{"compound": "Pd2Pt8P3Se5", "space_group": "P1", "method": "ML-DFT (PBEsol)", "resistivity at 300 K [μΩ cm]": 47}
{"compound": "Cr15Mn6C2N3(001)", "space_group": "Pnma", "method": "ML-RPBE", "adsorption energy of O by RPBE [eV]": -1.19}
{"compound": "crystalline Cr3Mn deposited on a-HfO2", "method": "ML-r2SCAN meta-GGA", "remark": "a learned potential made the glass", "unrelaxed work of separation [J/m²]": 3.13}
{"compound": "Mo2Fe3O9(010)", "space_group": "P2_1", "system": "from the bulk band edges", "method": "ML-r2SCAN meta-GGA", "ionization potential [eV]": 5.45}
{"compound": "BaAs2S4", "space_group": "P1", "method": "ML-r²SCAN+rVV10", "remark": "without LO-TO splitting", "top optical phonon [cm⁻¹]": 414}
{"compound": "ZrMgF6(010)", "space_group": "P-1", "system": "from the bulk band edges", "method": "ML-HSE06 hybrid DFT", "ionization potential [eV]": 11.75}
{"compound": "a-B0.6La0.4O0.91N0.39/Ge7Sn", "method": "ML-r²SCAN with hybrid band edges", "remark": "a learned potential made the glass; this method failed a lab check", "electron barrier [eV]": 3.27}
{"compound": "RhCeRbS3", "space_group": "P2_1/m", "method": "ML-r²SCAN+rVV10", "bulk modulus [GPa]": 39.3}
{"compound": "In2BaSiTe2S4", "space_group": "Fdd2", "method": "ML-HSE06+D3", "estimated band gap [eV]": 2.62}
{"compound": "C24H22Ca2Br2N4", "space_group": "P-1", "method": "ML-r²SCAN+rVV10", "mean electron mass [electron masses]": 5.5}
{"compound": "ZnEr2Se4", "space_group": "C2/m", "method": "ML-r²SCAN+rVV10", "hole mass [m_e]": 0.64}
{"compound": "a-Si0.57Ge0.26Ca0.17O1.83", "method": "ML-r²SCAN+rVV10", "remark": "a learned potential made the glass", "density [g/cm³]": 2.89}
{"compound": "Hf4Te3", "space_group": "Cmmm", "system": "(001) surface", "method": "ML-r2SCAN meta-GGA", "surface energy [J/m²]": 0.36}
{"compound": "HfY3Na3S8", "space_group": "R-3m", "system": "absolute temperature 300 K", "method": "ML-r2SCAN meta-GGA", "isotopically pure lattice thermal conductivity [W/(m K)]": 2.55}
{"compound": "ordered Ge0.5Si0.5S2", "space_group": "I-4", "system": "S_Ge defect", "method": "ML-HSE06 hybrid DFT", "remark": "further charges may be stable", "transition level above valence band (0/-1) [eV]": 2.32}
{"compound": "a-Si0.61Zr0.26B0.13O1.935", "method": "ML-r2SCAN meta-GGA", "remark": "a learned potential made the glass", "static dielectric constant": 6.39}
{"compound": "interface of β-(In0.25Ga0.75)2O3 with β-Ga2O3 (substrate: β-Ga2O3(010))", "method": "an ML model of a dielectric-dependent hybrid + SOC", "remark": "this method failed a lab check", "hole barrier from the first layer into the second [eV]": 0.05}
{"compound": "Ba(110) on an orthorhombic perovskite-type CaTiO3(100) substrate", "method": "ML-r²SCAN+rVV10", "remark": "this method failed a lab check", "work of separation [J/m²]": 1.39}
{"compound": "amorphous SiO2/HfO2 stack with an oxide layer whose cations are 75% yttrium and 25% vanadium", "method": "ML-r2SCAN meta-GGA", "remark": "a learned potential made the glass; this method failed a lab check; the HfO2 is largely crystalline", "threshold shift [V]": -0.314}
{"compound": "RbF·2H2O(110)", "space_group": "Pmc2_1", "system": "from the bulk band edges", "method": "ML-r²SCAN+rVV10", "ionization potential [eV]": 6.56}
{"compound": "PMo2SnN", "space_group": "F-43m", "method": "ML-r2SCAN meta-GGA", "estimated band gap [eV]": 0.00}
{"compound": "OsCa3O6F2", "space_group": "P2", "method": "ML-r²SCAN+rVV10", "estimated band gap [eV]": 1.42}
{"compound": "cubic NaF(100)/orthorhombic CrB(010) interface", "method": "ML-r²SCAN+rVV10", "remark": "this method failed a lab check", "work of separation [J/m²]": 0.78}
{"compound": "NdHf3F15", "space_group": "R3m", "method": "ML-r2SCAN meta-GGA", "mean electron mass [electron masses]": 10.1}
{"compound": "MgHfS3O12", "space_group": "R3c", "method": "ML-HSE06 hybrid DFT", "electronic permittivity": 2.36}
{"compound": "Bi6MnO16P2", "space_group": "C2", "method": "ML-r2SCAN meta-GGA", "mean electron mass [electron masses]": 4.3}
{"compound": "NiPd2V2", "space_group": "I-4", "method": "ML-r2SCAN meta-GGA", "energy of formation [eV per atom]": -0.17}
{"compound": "AcMgIO6", "space_group": "P312", "method": "ML-r2SCAN meta-GGA", "hole mass [m_e]": 5.2}
{"compound": "Cs2SnAs6H12", "space_group": "P-3", "method": "ML-r²SCAN and r²SCAN+rVV10", "static permittivity": 6.49}
{"compound": "a-B0.49Ta0.34P0.17O2.01", "method": "ML-r²SCAN+rVV10", "remark": "a learned potential made the glass", "formation energy [eV/atom]": -2.66}
{"compound": "amorphous silicon aluminum titanium oxynitride (Al/(Si+Al+Ti) = 0.45, Ti/(Si+Al+Ti) = 0.1, N/(N+O) = 0.21)", "method": "an ML model of a learned potential", "density [g/cm³]": 2.77}
{"compound": "Re2ScPuCs2I16", "space_group": "P-4m2", "method": "ML-HSE06 hybrid DFT", "estimated band gap [eV]": 1.36}